Estimated by a model fitted to DFT

Formula, Theory, Remark, Work of separation [J/m²]
Rh(111) on TiO2-ended BaTiO3(001) (cubic perovskite structure), estimated r2SCAN+rVV10, this method failed a lab check: a work of adhesion's change between two substrates, 1.78
Bi₂Ru₂O₇(111) on top of cubic ZrO₂(111), estimated r2SCAN+rVV10, this method failed a lab check: work of separation, 2.15
Ti₃InN(100) on top of CrO₂(100), estimated r2SCAN+rVV10, -, 4.13
ZrS(001) on top of V(100), estimated r2SCAN+rVV10, -, 2.48
Fm-3m Rh2P(111) on Cmce Ga(100), estimated r2SCAN+rVV10, -, 2.34
NiGe(111) with an Y(0001) overlayer, estimated r2SCAN+rVV10, "this method has passed no lab check, and failed one on pairs that react", 3.14
Pm-3m VTc(110) on Fd-3m Ca2Ta2O7(110), estimated r2SCAN+rVV10, this method failed a lab check: work of separation, 1.01
Al(110) on top of BaNiF₆(101̄0), estimated r2SCAN+rVV10, this method failed a lab check: work of separation, 2.43
Mg(101̄0) on top of triclinic HfZrO₄(001) [baddeleyite (001)], estimated r2SCAN+rVV10, this method failed a lab check: work of separation, 1.26
R-3m Bi4Se3(0001) on I4/mmm Pt2Si(101), estimated r2SCAN+rVV10, -, 1.12
Hf₅Ge₃(101̄0) on top of ZrRu(110), estimated r2SCAN+rVV10, -, 4.27
ScB₂(112̄0) on top of cubic C(111), estimated r2SCAN+rVV10, this method failed a lab check: work of separation, 5.14